## rubidium tetraperoxomolybdate(VI) (Rb2Mo(O2)4) (P2_1/c, No. 14), Mo–Rb antisite pair, charge: 0
ML-r2SCAN results
formation energy of a pair of neighbouring anti-site defects: 5.04 eV

## copper germanide (Cu3Ge) (Pm-3m, No. 221), Cu–Ge antisite pair, charge: 0
ML-r2SCAN results
formation energy of a pair of neighbouring anti-site defects: 0.67 eV

## TmPdGa (Pnma), Ga and Pd on each other's sites, charge: 0
ML-r2SCAN results
formation energy of a pair of neighbouring anti-site defects: 0.81 eV

## Eu1 Hg1 In1 Ir1 (Cmcm, No. 63), Eu–Ir antisite pair, charge: 0
ML-r2SCAN results
formation energy of a pair of neighbouring anti-site defects: 2.96 eV

## tin selenide (SnSe) (Pnma, No. 62), Sn–Se antisite pair, charge: 0
ML-r2SCAN+rVV10 results
formation energy of a pair of neighbouring anti-site defects: 2.78 eV

## Mn1 Sn7 (Im-3m, No. 229), Mn–Sn antisite pair, charge: 0
ML-r2SCAN results
formation energy of a pair of neighbouring anti-site defects: 1.07 eV

## Hf2Ni3As3 (Pnma), Hf and Ni on each other's sites, charge: 0
ML-r2SCAN results
formation energy of a pair of neighbouring anti-site defects: 2.47 eV

## Si2 Ti1 Zr1 (Pmn2_1, No. 31), Ti–Si antisite pair, charge: 0
ML-r2SCAN results
formation energy of a pair of neighbouring anti-site defects: 3.52 eV